Surrogate-model predictions

ceria (cerium(IV) oxide), Li_i-C_O pair by surrogate hybrid DFT (HSE06) => association energy (C_O (q = +2) + Li_i (q = +1) -> (C_O-Li_i) (q = +3), energy released on pairing) 0.07 eV
tetragonal strontium titanium oxide, Na_Sr-Lu_Sr pair by ML-predicted hybrid DFT (HSE06) => association energy (Lu_Sr (q = +1) + Na_Sr (q = -1) -> (Lu_Sr-Na_Sr) (q = 0), energy released on pairing) -0.13 eV
zinc-blende InP (space group F-43m), Zn on In's site next to interstitial K by estimated hybrid DFT (HSE06) => association energy (Zn_In (q = -1) + K_i (q = +1) -> (Zn_In-K_i) (q = 0), energy released on pairing) 0.46 eV
bixbyite In2O3 (space group Ia-3), Ti on In's site next to interstitial C by ML-hybrid DFT (HSE06) => association energy (EF = Ev + Eg/2, energy released on pairing) -0.76 eV
zinc(II) oxide, Se_O-N_O pair by ML-estimated hybrid DFT (HSE06) => association energy (N_O (q = 0) + Se_O (q = 0) -> (N_O-Se_O) (q = 0), energy released on pairing) 0.22 eV
monoclinic hafnium dioxide (space group P21/c), V_Hf-Cd_Hf pair by estimated hybrid DFT (HSE06) => association energy (Cd_Hf (q = -1) + V_Hf (q = 0) -> (Cd_Hf-V_Hf) (q = -1), energy released on pairing) 0.97 eV
ZrSiO4 (space group I41/amd), N on O's site next to Ta on Si's site by ML-estimated hybrid DFT (HSE06) => association energy (N_O (q = -1) + Ta_Si (q = 0) -> (N_O-Ta_Si) (q = -1), energy released on pairing) 0.29 eV
theta-aluminium oxide, V_O-Ag_Al pair by ML-hybrid DFT (HSE06) => association energy (Ag_Al (q = -1) + V_O (q = +2) -> (Ag_Al-V_O) (q = +1), energy released on pairing) 2.26 eV